ML-r²SCAN gives the (011) orthorhombic Cu-Sn compound Cu3Sn surface in Cmcm, no. 63 a surface energy of 0.99 J/m².

ML-r2SCAN+rVV10 predicts that the (102) surface of tetragonal Ag2MgSnTe4 (silver magnesium tin telluride) in I-42m, no. 121 (from the bulk band edges) has an ionization potential of 5.41 eV.

ML-r2SCAN+U gives Cr(W2O5)(HWO3) in Pnma a hole mass of 3.3 m_e.

ML-r²SCAN predicts that the La_In + In_La antisite pair in monoclinic La-In-Al compound La3In4Al2 in C2/m, no. 12 (charge: 0) has an energy to exchange two nearby atoms of 2.31 eV.

ML-r2SCAN+U gives cubic NiCo7O12 (nickel cobalt oxide) in Im-3, no. 204 (for T = 300 K) an isotopically pure lattice thermal conductivity of 36 W/(m K).

ML-r²SCAN predicts that a neutral Y vacancy in Y4TaN5 in I4 (Y-rich) has a defect formation energy of 2.78 eV.

ML-HSE predicts that orthorhombic GdScO3 (gadolinium scandium oxide) in Imma, no. 74 has a predicted band gap of 5.57 eV.

ML-r2SCAN+rVV10 predicts that amorphous W8Te82Se10 (remark: a learned potential made the glass) has a formation energy of 0.06 eV/atom.

an ML model of a dielectric-dependent hybrid + spin-orbit coupling predicts that the KTaO3/BaZrO3 heterojunction grown on BaSn0.5Ge0.5O3(001) (remark: this method failed a lab check) has an electron barrier from the first layer into the second of 1.36 eV.

ML-HSE gives orthorhombic Ba2BN2F in Pnma, no. 62 an electronic permittivity of 3.52.

ML-r2SCAN+rVV10 gives the (001) monoclinic InY6Ge2Se3 surface in C2/m, no. 12 a surface energy of 1.09 J/m².

ML-HSE gives F on S's site in MgTeS4 in Cmcm (remark: further charges may be stable) a transition level above valence band (0/-1) of 0.70 eV.

ML-r²SCAN gives tetragonal Ba-Mg-Zn-Ga compound BaMg2ZnGa in I4mm, no. 107 a shear modulus of 21.1 GPa.

ML-GGA-PBEsol gives orthorhombic Nb-Mo-Rh-Ir compound NbMoRhIr in Pmmm, no. 47 a predicted band gap of 0.00 eV.

ML-r²SCAN gives HfNi2Ga on InAlAs2(001) an interface energy of 0.55 J/m².

ML-r2SCAN+rVV10 predicts that triclinic C22H18Ag4V4O8 in P-1, no. 2 has a predicted band gap of 1.34 eV.

ML-r²SCAN predicts that monoclinic Pu4Ce8Se3S21 in P2_1/m, no. 11 (temperature: 300) has a mean lattice thermal conductivity with one isotope of each element at 300 K by the Boltzmann equation in r2SCAN of 1.77 W/(m K).

ML-r²SCAN gives Cu in dilute solid solution in alpha-Cr a heat of solution from its element of 0.90 eV.

ML-r²SCAN gives tetragonal Mg-Cu-Zn compound MgCu9Zn2 in P4/mmm, no. 123 a plasma frequency of 7.93 eV.

ML-r2SCAN+U and HSE06 predicts that orthorhombic Ba4GaTaSe8 (barium gallium tantalum selenide) in Cmmm, no. 65 has an electronic permittivity of 6.82.

ML-r2SCAN+rVV10 gives YNbO4(010) covered by hexagonal La(0001) (remark: this method failed a lab check) a work of separation of 1.41 J/m².

ML-r2SCAN+rVV10 predicts that hexagonal Ba-Ra-Zn-Bi compound BaRaZnBi2 in P6_3/mmc, no. 194 has a hole mass of 0.238 m_e.

ML-r²SCAN gives largely disordered NbPt/a-Al2O3, interfacial oxygen 4.5 nm⁻² (remark: a learned potential made the glass) a unrelaxed work of separation of 2.80 J/m².

ML-r²SCAN gives the (001) orthorhombic RhAsO4 surface in C222_1, no. 20 an ionization potential of 6.40 eV.